# Surrogate-model predictions for materials that may not exist

Calculations on orthorhombic Sr4SbNSe (Cmcm) with ML-r2SCAN+rVV10 and r2SCAN yield an IR intensity of the most intense mode of 1307 km/mol. Calculations on hexagonal WMnSeS3 (P-6m2) with ML-r2SCAN+rVV10 and r2SCAN yield an IR intensity of the most intense mode of 63 km/mol. With ML-r2SCAN+rVV10 and r2SCAN, we obtain for cubic MgCd3Te4 (P-43m) an IR intensity of the most intense mode of 597 km/mol. With ML-DFT-r2SCAN, we obtain for Cd3Se2S (Immm) an IR intensity of the most intense mode of 548 km/mol. With ML-DFT-r2SCAN, we obtain for cubic Y3La5O12 (Ia-3d) an IR intensity of the most intense mode of 4141 km/mol. With ML-r2SCAN+rVV10 and r2SCAN, we obtain for K6ZnTe4 (P63mc) an IR intensity of the most intense mode of 309 km/mol. With ML-DFT-r2SCAN, we obtain for hexagonal Rb3TaF8 (P63mc) an IR intensity of the most intense mode of 812 km/mol. Calculations on rhombohedral Zn2As2S6 (R-3) with ML-r2SCAN+rVV10 and r2SCAN yield an IR intensity of the most intense mode of 1004 km/mol. Calculations on monoclinic Cu6AgH6S7O24 (P21/c) with ML-r2SCAN+rVV10 and r2SCAN yield an IR intensity of the most intense mode of 6230 km/mol. Calculations on monoclinic Na3SmP2Se6S2 (P21) with ML-r2SCAN+rVV10 and r2SCAN yield an IR intensity of the most intense mode of 487 km/mol. Calculations on trigonal Sr3Ga2Ge4O14 (P321) with ML-DFT-r2SCAN yield an IR intensity of the most intense mode of 2047 km/mol. With ML-r2SCAN and HSE06, we obtain for orthorhombic SrSc2TiS6 (P212121) an IR intensity of the most intense mode of 1370 km/mol. Calculations on tetragonal CaSr3Sb2O (I4mm) with ML-r2SCAN+rVV10 and r2SCAN yield an IR intensity of the most intense mode of 1441 km/mol. With ML-r2SCAN and HSE06, we obtain for tetragonal Zn2NiSi2O7 (P-421m) an IR intensity of the most intense mode of 1791 km/mol. With ML-r2SCAN+rVV10 and r2SCAN, we obtain for rhombohedral Sr2InH9N4 (R-3m) an IR intensity of the most intense mode of 1006 km/mol. Calculations on orthorhombic CuMn2S3 (Ibam) with ML-DFT-r2SCAN yield an IR intensity of the most intense mode of 401 km/mol. With ML-r2SCAN+rVV10 and r2SCAN, we obtain for triclinic Sc2Zn2InBSe8 (P-1) an IR intensity of the most intense mode of 825 km/mol. Calculations on cubic AgBr (Fm-3m) with ML-DFT-r2SCAN yield an IR intensity of the most intense mode of 139 km/mol. Calculations on ScIn(BO3)2 (R-3) with ML-DFT-r2SCAN yield an IR intensity of the most intense mode of 5856 km/mol. With ML-r2SCAN+U and HSE06, we obtain for BaSrNi2F10 (P21/c) an IR intensity of the most intense mode of 423 km/mol. Calculations on monoclinic Na8SrSn5Sb2Se7 (P21) with ML-r2SCAN+rVV10 and r2SCAN yield an IR intensity of the most intense mode of 538 km/mol. With ML-r2SCAN and HSE06, we obtain for monoclinic Ba2TbRuO6 (P21/c) an IR intensity of the most intense mode of 2510 km/mol. With ML-DFT-r2SCAN, we obtain for triclinic Mg8Ag3O6F7 (P1) an IR intensity of the most intense mode of 1374 km/mol. Calculations on rhombohedral Ca3Bi2Te2Se4 (R-3m) with ML-r2SCAN+rVV10 and r2SCAN yield an IR intensity of the most intense mode of 1335 km/mol.